# Learned estimates of DFT results for materials that may not exist

formula	space group	functional	remark	result
monoclinic Al3AuSn3	C2/m	ML-r2SCAN meta-GGA	-	R at λ = 650 nm 72.9 %
Ta2C/c-BN(001) interface	-	ML-r2SCAN with HSE06 band edges	this method failed a lab check	p-type SBH 2.87 eV